Values estimated by a neural network for known or invented materials (not first-principles results).

Task: estimate the ML-r2SCAN result for CaRh3Be2 intermetallic (space group P6/mmm).
Answer: minimum Drude plasma frequency over polarization directions 3.98 eV

Q: What does ML-r2SCAN give for TaIn2 intermetallic (space group Cmcm)?
A: The minimum Drude plasma frequency over polarization directions is 2.93 eV.

Task: estimate the ML-r2SCAN result for RuRh3Ga4 intermetallic (space group P4/mmm).
Answer: minimum Drude plasma frequency over polarization directions 4.54 eV

Q: What does ML-r2SCAN give for Ti4V3Mn5 intermetallic (space group Amm2)?
A: The minimum Drude plasma frequency over polarization directions is 2.06 eV.

Task: estimate the ML-r2SCAN+rVV10 result for Sr7HfAg3Sb11 (strontium hafnium silver antimonide) (space group P21/m).
Answer: minimum Drude plasma frequency over polarization directions 0.38 eV

Q: What does ML-r2SCAN give for Sc2MgCRu (space group Pmn21)?
A: The minimum Drude plasma frequency over polarization directions is 2.12 eV.

Q: What does ML-r2SCAN give for HfAu3 intermetallic (space group I4/mmm)?
A: The minimum Drude plasma frequency over polarization directions is 4.78 eV.

Task: estimate the ML-r2SCAN result for ZrFe2Si5 (zirconium iron silicide) (space group I4/mmm).
Answer: minimum Drude plasma frequency over polarization directions 2.20 eV

Task: estimate the ML-r2SCAN result for Ta3CuAl3Si2 (tantalum copper aluminum silicide) (space group P-62m).
Answer: minimum Drude plasma frequency over polarization directions 2.70 eV

Q: What does ML-r2SCAN give for Pt2CaGa intermetallic (space group Pmmn)?
A: The minimum Drude plasma frequency over polarization directions is 2.60 eV.

Q: What does ML-r2SCAN give for Hf3MoC4 (hafnium molybdenum carbide) (space group R-3m)?
A: The minimum Drude plasma frequency over polarization directions is 2.47 eV.

Task: estimate the ML-r2SCAN result for YLa2Sn2 (space group P4/mmm).
Answer: minimum Drude plasma frequency over polarization directions 1.86 eV

Task: estimate the ML-r2SCAN result for Hf6SeMg2 (space group P-62m).
Answer: minimum Drude plasma frequency over polarization directions 1.72 eV

Task: estimate the ML-r2SCAN result for Y3TeB7 (space group Cmcm).
Answer: minimum Drude plasma frequency over polarization directions 1.82 eV

Task: estimate the ML-r2SCAN result for Sc2HfIr2 intermetallic (space group Cmmm).
Answer: minimum Drude plasma frequency over polarization directions 3.01 eV

Task: estimate the ML-r2SCAN result for Mn6AuGa (space group I4/mmm).
Answer: minimum Drude plasma frequency over polarization directions 2.99 eV